# Surrogate-model predictions for real and hypothetical materials (not simulated directly)

We ran ML-HSE06 hybrid DFT on a Ca_Hg center in wurtzite-stannite Cu2HgSe4Si (remark: further charges may be stable) and found that its donor level (0/+) above E_v is 0.0 eV.
When the Nb5Sb4/N-terminated diamond(001) interface is calculated with ML-r2SCAN meta-GGA, the interface energy per unit area is 3.3 J/m^2.
We ran ML-r2SCAN meta-GGA on a V_Sc^{0} center in Sc2Se5Zr [Pnma] (Sc-rich) and found that its formation energy E_f is 6.1 eV.
When BiF14NbSc2 [P42/mnm] is calculated with ML-r2SCAN meta-GGA, the isotope-pure κ_ph at T = 300 K, averaged over directions (BTE, r2SCAN) is 1.1 W/(m·K).